This document contains no calculations or measurements, only machine-learned estimates of what each named method would give. Some random noise has been added.

Estimated minimum segregation energy (interface minus semiconductor interior, at the most favourable site) for the platinum interstitial at the buried interface of ZrOs (relaxed from COD 1523503)-covered Si(001) (remark: an idealized interface) (ML-estimated r²SCAN): -3.2 eV.
For the Cr_i-Ag_B associate in h-BN (P6_3/mmc, No. 194), the complex binding energy (positive if bound) for neutral pair from neutral constituents at the ML-estimated HSE level of theory is about 6.12 eV.
For reference, the ML-estimated HSE binding energy (> 0 is attractive) for neutral pair from neutral constituents for the Cd–B complex (CdGe–BGe) in diamond-cubic germanium (Fd3̄m) is about 0.53 eV.
Question: For a single manganese interstitial where RhO2 (relaxed from COD 1538934) meets Si(110) (remark: an idealized interface), what is the interface segregation energy (lowest-energy interface site minus semiconductor bulk site) in ML-estimated r²SCAN? Answer: about -0.6 eV.
ML-estimated HSE binding energy (positive if they attract) (between neutral defects) for Re on Hf's site next to interstitial N in HfO2 (Pca21): 2.5 eV.
The ML-estimated HSE data give the binding energy (positive means attraction) for neutral defects for Sb on O's site next to Zn on Si's site in Si2N2O (Cmc21) as 3.4 eV.
